ML-DFT (r2SCAN) predicts that a-W-Mo (50 at.% Mo, balance W) (remark: a learned potential made the glass) has a mass density of 14.38 g/cc.